At the ML-r²SCAN+rVV10 level, the (10-1) surface of ZnCdCl4 (space group P2/m) shows an ionization energy of 7.85 eV.
At the ML-DFT (r2SCAN) level, the (1 0 0) face of Ca2Mg2O12Sn3Zr (space group P41, #76) shows an ionization energy of 5.44 eV.
At the ML-r²SCAN+rVV10 level, the (010) surface of RbLiNpS3 (space group Cmcm) shows an ionization energy of 3.02 eV.
At the ML-DFT (r2SCAN) level, the (1 2 0) face of ordered CdTe0.2S0.8 (space group I-4, #82) shows an ionization energy of 6.01 eV.
At the ML-r²SCAN+rVV10 level, the (0 0 1) face of C14H13NO (space group Cc, #9) shows an ionization energy of 5.07 eV.
According to ML-r²SCAN+rVV10, the (0 1 1) face of Ag2CdGeSeTe3 (space group P1, #1) has an ionization energy of 5.37 eV.
At the ML-DFT (r2SCAN) level, the (1 0 1) face of F5Li2NbO (space group C2, #5) shows an ionization energy of 8.80 eV.
According to ML-DFT (r2SCAN), the (0 0 1) face of LiO16Sb3Sn2SrW (space group P-421m, #113) has an ionization energy of 6.11 eV.
According to ML-r²SCAN+U+rVV10, the (2 0 -1) face of O6VWZn (space group C2/m, #12) has an ionization energy of 6.14 eV.
According to ML-r²SCAN+rVV10, the (1 0 0) face of As2CsLaZn (space group Pnma, #62) has an ionization energy of 2.55 eV.
According to ML-r²SCAN+rVV10, the (0 0 1) face of Cr2I2OTe (space group P21/m, #11) has an ionization energy of 5.27 eV.
At the ML-DFT (r2SCAN) level, the (120) surface of SrBi3O4SeI (space group Pmn21) shows an ionization energy of 5.16 eV.